Machine-learning estimates, not calculations

silicon, nearest-neighbor pair of a chromium atom at an interstitial site and sulfur on the silicon site by ML-estimated HSE06 (remark: shallow levels aren't counted) => +2/+1 transition level relative to the CBM (downward) 1.04 eV
cubic Sc2O3, Y on Sc's site next to interstitial Mn by estimated HSE06 (remark: shallow levels aren't counted) => transition level below conduction band (+4/+3) 4.76 eV
4H-SiC (P63mc), single Li interstitial and Cl substituting for C on neighbouring sites by surrogate HSE06 (remark: shallow levels aren't counted) => +4/+2 transition level relative to the CBM (downward) 2.1 eV
alpha-quartz SiO2 (P3221), calcium on the silicon site beside arsenic substituting for oxygen by ML-HSE06 (remark: shallow levels aren't counted) => +1/0 level below the conduction band minimum 4.47 eV
wurtzite ZnO, Hf on Zn's site next to N on O's site by estimated HSE06 (remark: shallow levels aren't counted) => depth of the +2/+1 level below the CBM 2.44 eV
rutile TiO2, Fe_Ti substitution next to Si replacing a Ti atom by surrogate HSE06 (remark: shallow levels aren't counted) => E_C − ε(0/-1) 2.39 eV
monoclinic HfO2, Si atom occupying a Hf site next to an extra, interstitial Na atom by ML-estimated HSE06 (remark: shallow levels aren't counted) => transition level below conduction band (0/-1) 0.98 eV
crystalline InGaZnO4, with Ga and Zn ordered in rows, Se substituting for O paired with Ti substituting for Zn by ML-HSE06 (remark: shallow levels aren't counted) => +4/+2 thermodynamic level below the CBM 2.65 eV
diamond (C), Fe_i-N_i pair by ML-predicted HSE06 (remark: shallow levels aren't counted) => energy of the +1/0 transition below the conduction band bottom 2.67 eV
wurtzite GaN, extra F atom between lattice sites and the Fe_i defect side by side by ML-predicted HSE06 (remark: shallow levels aren't counted) => depth of the +1/0 level below the CBM 1.71 eV
zinc-blende ZnTe, extra, interstitial N atom beside P at a Te site by estimated HSE06 (remark: shallow levels aren't counted) => depth of the -1/-2 level below the CBM 1.21 eV
zinc-blende CdTe (F-43m), Zr substituting for Cd paired with a H interstitial by ML-estimated HSE06 (remark: shallow levels aren't counted) => +3/+1 level below the conduction band minimum 0.98 eV